Within ML-r2SCAN+rVV10 with HSE06 band edges, Li_{i} in Zn2Cd2SSe3 [C2, #5] (at the chemical potential limit most favorable to the defect) (remark: further charges may be stable) is found to have a formation energy with Fermi level in mid gap of 0.13 eV.

Within ML-r2SCAN+rVV10 with HSE06 band edges, V_{Al} in gallium aluminum arsenide GaAlAs2 [I-42d, #122] (at the chemical potential limit most favorable to the defect) (remark: further charges may be stable) is found to have a formation energy with Fermi level in mid gap of 2.53 eV.

Na_{In} in copper indium gallium oxide Cu2InGaO4 [P-3m1, #164] (at the chemical potential limit most favorable to the defect) was studied in ML-r2SCAN with HSE06 band edges (remark: further charges may be stable), where its formation energy with Fermi level in mid gap equals 1.01 eV.

Within ML-r2SCAN with HSE06 band edges, Eu_{Sr} in barium strontium gold oxide BaSr4Au2O8 [I4/mmm, #139] (at the chemical potential limit most favorable to the defect) (remark: further charges may be stable) is found to have a formation energy with Fermi level in mid gap of 0.64 eV.

Within ML-r2SCAN with HSE06 band edges, Te on S's site in TeSO5 [P-1] (in the growth that favours it most) (remark: further charges may be stable) is found to have a formation energy with Fermi level in mid gap of 1.17 eV.

Ca on Ba's site in Ba3P2Se8 [P21/c] (in the growth that favours it most) was studied in ML-r2SCAN+rVV10 with HSE06 band edges (remark: further charges may be stable), where its formation energy with Fermi level in mid gap equals 0.43 eV.

Within ML-r2SCAN with HSE06 band edges, C on O's site in K6Si2O7 [P21/c] (in the growth that favours it most) (remark: further charges may be stable) is found to have a formation energy with Fermi level in mid gap of 3.22 eV.

Within ML-r2SCAN with HSE06 band edges, Cu_{i} in KCuGeS3 [C2/c, #15] (at the chemical potential limit most favorable to the defect) (remark: further charges may be stable) is found to have a formation energy with Fermi level in mid gap of 1.07 eV.

N_{P} in phosphorus (P) [Cmce, #64] (at the chemical potential limit most favorable to the defect) was studied in ML-r2SCAN+rVV10 with HSE06 band edges (remark: further charges may be stable), where its formation energy with Fermi level in mid gap equals 1.72 eV.

V_{P} in CuSnPS [R3m, #160] (at the chemical potential limit most favorable to the defect) was studied in ML-r2SCAN with HSE06 band edges (remark: further charges may be stable), where its formation energy with Fermi level in mid gap equals 1.50 eV.

Interstitial S in Na4US5 [I4/m] (in the growth that favours it most) was studied in ML-r2SCAN+rVV10 with HSE06 band edges (remark: further charges may be stable), where its formation energy with Fermi level in mid gap equals 1.05 eV.

V_{Cu} in Cu2CdGe3S8 [P-4, #81] (at the chemical potential limit most favorable to the defect) was studied in ML-r2SCAN with HSE06 band edges (remark: further charges may be stable), where its formation energy with Fermi level in mid gap equals 0.24 eV.

As_{S} in potassium yttrium tin sulfide K2Y4Sn2S11 [P4/ncc, #130] was studied in an ML model of the study of a defect (r2SCAN+rVV10, against HSE06's band edges) (remark: further charges may be stable), where its defect's formation energy in mid-gap, under the growth that favours it equals 1.73 eV.

Within an ML model of the study of a defect (r2SCAN+rVV10, against HSE06's band edges), P_{S} in hafnium disulfide (HfS2) [P-3m1, #164] (remark: further charges may be stable) is found to have a defect's formation energy in mid-gap, under the growth that favours it of 1.59 eV.

Within ML-r2SCAN with HSE06 band edges, V_{O} in rubidium lithium mercury oxide RbLiHgO2 [I4/mmm, #139] (at the chemical potential limit most favorable to the defect) (remark: further charges may be stable) is found to have a formation energy with Fermi level in mid gap of 0.90 eV.

V_{O} in calcium platinum oxide CaPtO3 [P2_1/m, #11] (at the chemical potential limit most favorable to the defect) was studied in ML-r2SCAN with HSE06 band edges (remark: further charges may be stable), where its formation energy with Fermi level in mid gap equals 1.47 eV.

S on F's site in CsAgF6 [P42/mcm] (in the growth that favours it most) was studied in ML-r2SCAN with HSE06 band edges (remark: further charges may be stable), where its formation energy with Fermi level in mid gap equals 5.38 eV.

Within ML-r2SCAN with HSE06 band edges, P on S's site in IrS2 [Pnma] (in the growth that favours it most) (remark: further charges may be stable) is found to have a formation energy with Fermi level in mid gap of 0.53 eV.

Cu_{i} in strontium calcium oxide Sr2CaO3 [P-3m1, #164] was studied in an ML model of the study of a defect (r2SCAN, against HSE06's band edges) (remark: further charges may be stable), where its defect's formation energy in mid-gap, under the growth that favours it equals 3.30 eV.

Within an ML model of the study of a defect (r2SCAN, against HSE06's band edges, with one trapped carrier's self-interaction removed), Ca_{Ge} in orthorhombic perovskite zinc metagermanate (remark: further charges may be stable) is found to have a defect's formation energy in mid-gap, under the growth that favours it of 3.82 eV.

Within an ML model of the study of a defect (r2SCAN, against HSE06's band edges), interstitial H in CdSb2 [P43212] (remark: further charges may be stable) is found to have a defect's formation energy in mid-gap, under the growth that favours it of 1.59 eV.

Within ML-r2SCAN with HSE06 band edges, W_{Nb} in niobium molybdenum oxide Nb2MoO8 [P1, #1] (at the chemical potential limit most favorable to the defect) (remark: further charges may be stable) is found to have a formation energy with Fermi level in mid gap of -1.03 eV.

Within ML-r2SCAN+rVV10 with HSE06 band edges, Cr_{Ge} in GeB2Te [I-42d, #122] (at the chemical potential limit most favorable to the defect) (remark: further charges may be stable) is found to have a formation energy with Fermi level in mid gap of 1.94 eV.

N on O's site in Ba5SrO6 [C2/m] (in the growth that favours it most) was studied in ML-r2SCAN with HSE06 band edges (remark: further charges may be stable), where its formation energy with Fermi level in mid gap equals 1.21 eV.

Within ML-r2SCAN with HSE06 band edges, O_{i} in niobium bismuth oxide NbBiO4 [Pna2_1, #33] (at the chemical potential limit most favorable to the defect) (remark: further charges may be stable) is found to have a formation energy with Fermi level in mid gap of 2.04 eV.

Within ML-r2SCAN+rVV10 with HSE06 band edges, Mg_{In} in silver cadmium indium sulfide AgCd2InS4 [I-42m, #121] (at the chemical potential limit most favorable to the defect) (remark: further charges may be stable) is found to have a formation energy with Fermi level in mid gap of 0.61 eV.

Cl_{O} in strontium zinc oxide Sr2ZnO3 [Pnma, #62] (at the chemical potential limit most favorable to the defect) was studied in ML-r2SCAN with HSE06 band edges (remark: further charges may be stable), where its formation energy with Fermi level in mid gap equals 1.06 eV.

Within ML-r2SCAN+rVV10 with HSE06 band edges, Te_{i} in tellurium (Te) [P3_121, #152] (at the chemical potential limit most favorable to the defect) (remark: further charges may be stable) is found to have a formation energy with Fermi level in mid gap of 1.81 eV.

Within ML-r2SCAN with HSE06 band edges, S_{Te} in Cu2HfTe2S [C2/m, #12] (at the chemical potential limit most favorable to the defect) (remark: further charges may be stable) is found to have a formation energy with Fermi level in mid gap of 0.20 eV.

Within ML-r2SCAN+rVV10 with HSE06 band edges, N_{S} in cadmium zinc sulfide Cd2ZnS3 [Imm2, #44] (at the chemical potential limit most favorable to the defect) (remark: further charges may be stable) is found to have a formation energy with Fermi level in mid gap of 2.65 eV.

Co_{Bi} in strontium bismuth tantalate (SrBi2Ta2O9) [Cmc2_1, #36] was studied in an ML model of the study of a defect (r2SCAN, against HSE06's band edges) (remark: further charges may be stable), where its defect's formation energy in mid-gap, under the growth that favours it equals 1.86 eV.